Surrogate-model predictions

[ML-predicted HSE] diamond-cubic C (space group Fd-3m), diffusion of interstitial antimony, 1- charge state: migration barrier = 5.59 eV
[ML-estimated r²SCAN] GaSb (space group F-43m), B migration by the interstitial mechanism, zinc-blende, charge -1: migration barrier = 0.71 eV